1. non-crystalline Sn0.75Ge0.18In0.07O1.965: ML-r2SCAN with HSE06's shift (remark: a learned potential made the glass; this method failed a lab check) predicted Tauc gap 2.34 eV
2. non-crystalline Al21Te79: ML-r2SCAN with HSE06's shift (remark: a learned potential made the glass; this method failed a lab check) predicted Tauc gap 0.78 eV